# Properties predicted by machine learning for known or invented materials

ML-HSE06 hybrid DFT run on SrCuMg(VO₄)₂ (P1̄) finished: estimated band gap E_g = 3.80 eV
ML-r2SCAN meta-GGA run on NaW₃Si₆ (sodium tungsten silicide) (P4/mmm) finished: E_f = -0.09 eV/atom
ML-GGA-PBEsol run on LiHf2N3 (P-3m1), (0001) surface finished: ionization energy = 3.41 eV
ML-HSE06 hybrid DFT run on SrCd₃(CO₃)₄ (R32) finished: estimated band gap E_g = 5.04 eV
an ML model of a dielectric-dependent hybrid+SOC run on La₀.₅Y₀.₅ScO₃/K₀.₅Na₀.₅Ta₀.₂₅Nb₀.₇₅O₃ heterostructure on LaAl₀.₇₅Lu₀.₂₅O₃(001) (remark: this method failed a lab check) finished: ΔE_v (first layer relative to the second layer) = 0.09 eV
ML-r2SCAN meta-GGA run on Ir (Fm3̄m), dilute Sr dopant finished: solution enthalpy referenced to the pure solute element = 3.53 eV
ML-r2SCAN+rVV10 run on film of ZrS₃ (001) on Si (111) (remark: this method failed a lab check) finished: work of interfacial separation = 1.30 J m-2
ML-r2SCAN meta-GGA run on Co₀.₇₃B₀.₁₆Sc₀.₀₆P₀.₀₅ glass (remark: a learned potential made the glass; the modulus is about 15% above a fully relaxed glass's) finished: Young's modulus = 162 GPa